{"formula": "Ta2F5", "sg": "Im-3m", "xc": "ML-r2SCAN meta-GGA", "cohesive energy [eV/atom]": 5.80}
{"formula": "Mg21Hg8Se4", "sg": "I4/mmm", "xc": "ML-r2SCAN meta-GGA", "cohesive energy [eV/atom]": 1.99}
{"formula": "K8Cd3Sn4HgS16", "sg": "P2_1/c, #14", "xc": "ML-r2SCAN+rVV10", "cohesive energy [eV/atom]": 3.34}
{"formula": "Cs8Ce4Br7ClF16", "sg": "C2/m", "xc": "ML-r2SCAN+rVV10", "cohesive energy [eV/atom]": 4.52}
{"formula": "Au3AlTe4", "sg": "P-43m, #215", "xc": "ML-r2SCAN meta-GGA", "cohesive energy [eV/atom]": 3.01}
{"formula": "Remeika phase La3Co4Sn13", "xc": "ML-r2SCAN meta-GGA", "cohesive energy [eV/atom]": 3.95}
{"formula": "Zn12HfTi23O60", "sg": "Cm", "xc": "ML-r2SCAN meta-GGA", "cohesive energy [eV/atom]": 6.04}
{"formula": "Sc2Pt2O7", "sg": "Fd-3m", "xc": "ML-r2SCAN+rVV10", "cohesive energy [eV/atom]": 5.89}
{"formula": "Rh2MnEuO6", "sg": "I4/mmm, #139", "xc": "ML-r2SCAN meta-GGA", "cohesive energy [eV/atom]": 5.12}
{"formula": "SrAlN3", "sg": "C2/m, #12", "xc": "ML-r2SCAN meta-GGA", "cohesive energy [eV/atom]": 4.75}
{"formula": "BaCaSi", "sg": "Cmcm, #63", "xc": "ML-r2SCAN+rVV10", "cohesive energy [eV/atom]": 3.56}
{"formula": "La3Y9Ir4Rh8", "sg": "I-43m", "xc": "ML-r2SCAN meta-GGA", "cohesive energy [eV/atom]": 5.87}